Machine-learning estimates, not calculations

We ran estimated r²SCAN+rVV10 on Pnnm OsP2(101) on P4/nmm CaHBr(001) and found that its work of separation is 0.2 J/m².

When P6/mmm YGa2(10-11) on P6/mmm YCo5(10-10) is calculated with estimated r²SCAN+rVV10, the work of separation is 3.3 J/m².

When Pm-3m TiIr3(111) deposited on P6_3/mmc Co(0001) is calculated with estimated r²SCAN+rVV10, the work of separation is 4.6 J/m².

We ran estimated r²SCAN+rVV10 on Fd-3m LuIr2(100) deposited on Pm-3m MgAu(110) and found that its work of separation is 2.7 J/m².

When P4_2/nmc HfO2(001) deposited on P-3m1 Ge2Sb2Te5(0001) is calculated with estimated r²SCAN+rVV10, the work of separation is 0.4 J/m².

We ran estimated r²SCAN+rVV10 on Pm-3n Mo3Si(100) on I41/amd WB(001) and found that its work of separation is 4.5 J/m².

We ran estimated r²SCAN+rVV10 on Au(001) deposited on N-ended Ti3AlN(001) (remark: this method has passed no lab check, and failed one on pairs that react) and found that its work of separation is 2.7 J/m².

We ran estimated r²SCAN+rVV10 on Pm-3n V3Sn(100) on Fm-3m SnTe(100) (remark: this method failed a lab check: work of separation) and found that its work of separation is 1.9 J/m².

When I4/mmm Y2BiO2(101) deposited on P-6m2 ZrTe(11-20) is calculated with estimated r²SCAN+rVV10, the work of separation is 1.3 J/m².

We ran estimated r²SCAN+rVV10 on Pm-3m Pd3Sn(110) deposited on P-3m1 La2O3(01-11) (remark: this method failed a lab check: work of separation) and found that its work of separation is 1.2 J/m².

When P6/mmm SrAg5(10-10) deposited on Pnma Cr3C2(001) is calculated with estimated r²SCAN+rVV10, the work of separation is 2.3 J/m².

When P6_3/mmc Er(10-10) deposited on Pbcm TlF(100) is calculated with estimated r²SCAN+rVV10 (remark: this method failed a lab check: work of separation), the work of separation is 1.3 J/m².

When Fm-3m YB12(111) deposited on P6_3/mmc Mg(10-10) is calculated with estimated r²SCAN+rVV10, the work of separation is 3.9 J/m².

We ran estimated r²SCAN+rVV10 on I4/mmm CaO2(001) on P3121 Te(10-10) and found that its work of separation is 0.3 J/m².

When Fd-3m YIr2(111) deposited on C2/m Sc2Si2O7(110) is calculated with estimated r²SCAN+rVV10 (remark: this method failed a lab check: work of separation), the work of separation is 1.6 J/m².

We ran estimated r²SCAN+rVV10 on R-3c LaCuO3(11-20) on Pnma Pd3B(001) and found that its work of separation is 2.5 J/m².